# Approximate values from a learned model (not simulated directly)

With ML-r2SCAN meta-GGA, we obtain for Ba2Zn3Ga4Al in P-4m2 an ωp of 4.73 eV.
With ML-r2SCAN+rVV10, we obtain for Hf11N12 in P-1, No. 2 an ωp of 5.16 eV.
Calculations on La2Au3Sb4Bi in P-4m2, No. 115 with ML-r2SCAN meta-GGA yield an ωp of 3.97 eV.
With ML-r2SCAN meta-GGA, we obtain for Ca5Mg in C2/m an ωp of 3.90 eV.
With ML-r2SCAN meta-GGA, we obtain for AgAu3Sn in Cmcm an ωp of 6.17 eV.
Calculations on Ti2InGaAg5Pt2 in C2/m, No. 12 with ML-r2SCAN meta-GGA yield an ωp of 3.00 eV.
Calculations on Mg6ScSe8 in Fm-3m, No. 225 with ML-r2SCAN meta-GGA yield an ωp of 1.86 eV.
Calculations on Ta2IrS6 in C2/m, No. 12 with ML-r2SCAN+rVV10 yield an ωp of 2.32 eV.
Calculations on ZrFe5Ge3 in P4/mmm, No. 123 with ML-r2SCAN meta-GGA yield an ωp of 3.06 eV.
Calculations on LaMgNi7Bi2 in Cmm2, No. 35 with ML-r2SCAN meta-GGA yield an ωp of 2.48 eV.
Calculations on AsTeS3 in P21/m, No. 11 with ML-r2SCAN meta-GGA yield an ωp of 2.05 eV.
Calculations on InC2 in P42/mmc, No. 131 with ML-r2SCAN meta-GGA yield a Drude plasma frequency calculated with r2SCAN of 5.32 eV.
With ML-r2SCAN+rVV10, we obtain for La10B2Br15 in P-4 an ωp of 0.81 eV.
With ML-r2SCAN meta-GGA, we obtain for Sr2Rh3InSb4 in Imm2, No. 44 an ωp of 3.65 eV.
With ML-r2SCAN meta-GGA, we obtain for ZrPtAl in Pnma, No. 62 an ωp of 3.49 eV.
With ML-r2SCAN meta-GGA, we obtain for CaYAl in P3m1, No. 156 an ωp of 1.55 eV.
Calculations on SrCa2LaCo in P4/mmm, No. 123 with ML-r2SCAN meta-GGA yield an ωp of 2.41 eV.
With ML-r2SCAN meta-GGA, we obtain for Y2Co3In14 in P63/mmc, No. 194 an ωp of 2.60 eV.
With ML-r2SCAN meta-GGA, we obtain for CaCo4Ge6 in I-42m, No. 121 an ωp of 2.57 eV.
With ML-r2SCAN meta-GGA, we obtain for Gd5Y15Bi3Sb3 in Cmmm, No. 65 an ωp of 1.71 eV.
Calculations on SiPd3Al9 in R32 with ML-r2SCAN meta-GGA yield an ωp of 3.96 eV.
With ML-r2SCAN meta-GGA, we obtain for FeCoSb in F-43m, No. 216 an ωp of 5.47 eV.
With ML-r2SCAN+rVV10, we obtain for Lu6MgTe8 in Fm-3m, No. 225 an ωp of 3.92 eV.
Calculations on Cr3GeN in P-421m with ML-r2SCAN meta-GGA yield an ωp of 2.06 eV.